A fitted model's guesses for materials that may not exist (not calculations)

| formula | space group | system | functional | remark | result |
|---|---|---|---|---|---|
| Sr7Hf(BO3)6 | R-3 | Li on Sr's site | ML-r²SCAN with HSE06 band edges | further charges may be stable | charge-state transition level (0/-) referenced to the VBM 1.73 eV |
| HfW2 on β-Ga2O3(001) | - | - | ML-r2SCAN | - | energy per unit interface area -1.77 J/m² |